Estimated by a model fitted to DFT

Compound, Functional, Remark, Result
Ru7B3(10-10) deposited on β-W(100), ML-predicted r2SCAN+rVV10, -, work of separation per unit area 5.72 J/m2
P6/mmm NbAu2(11-20) on P4/nmm ZrSiS(001), ML-predicted r2SCAN+rVV10, -, work of separation per unit area 1.37 J/m2
NiSb2(110) deposited on rhombohedral BaTiO3(11-20), ML-predicted r2SCAN+rVV10, this method failed a lab check: work of separation, work of separation per unit area 0.79 J/m2
TbAs(100) deposited on LiNbO2(0001), ML-predicted r2SCAN+rVV10, this method failed a lab check: work of separation, work of separation per unit area 0.69 J/m2
GaP(111)B deposited on CaMg2Sb2(0001), ML-predicted r2SCAN+rVV10, -, work of separation per unit area 1.39 J/m2
Ca(100) deposited on MoSe2(0001), ML-predicted r2SCAN+rVV10, this method failed a lab check: work of separation, work of separation per unit area 1.13 J/m2
I4/mmm ZrH2(112) on Pm-3m AuZn(100), ML-predicted r2SCAN+rVV10, -, work of separation per unit area 2.21 J/m2
Pm-3n V3Ge(100) on Immm Ti3B4(001), ML-predicted r2SCAN+rVV10, -, work of separation per unit area 3.48 J/m2
P63/mmc V2AlC(0001) on Im-3 CoSb3(110), ML-predicted r2SCAN+rVV10, this method failed a lab check: work of separation, work of separation per unit area 3.34 J/m2
TiSe2(0001) deposited on Ta2GaC(0001), ML-predicted r2SCAN+rVV10, -, work of separation per unit area 2.32 J/m2
Cu3Au(111) on Mo2N(001) (anti-anatase structure), ML-predicted r2SCAN+rVV10, "this method has passed no lab check, and failed one on pairs that react", interface separation energy 2.94 J/m2
Fm-3m Au(111) on P4/mmm TaRu(111), ML-predicted r2SCAN+rVV10, -, work of separation per unit area 3.42 J/m2
Cu(111)/TiAl-terminated antiperovskite-structured Ti3AlN(001) stack, ML-predicted r2SCAN+rVV10, "this method has passed no lab check, and failed one on pairs that react", interface separation energy 3.1 J/m2
Pmmn Cu3Al(001) on Pm-3m Ni3Si(111), ML-predicted r2SCAN+rVV10, -, work of separation per unit area 3.8 J/m2
CoSi(100) deposited on GaS(0001), ML-predicted r2SCAN+rVV10, this method failed a lab check: work of separation, work of separation per unit area 0.71 J/m2
Ho(0001) deposited on Mo2C(101), ML-predicted r2SCAN+rVV10, -, work of separation per unit area 4.08 J/m2